| Formula | Space group | System | Method | Surface energy [J/m2] |
|---|---|---|---|---|
| SnBrF3 | Cmc21 | (100) surface | ML-r²SCAN+rVV10 | 0.12 |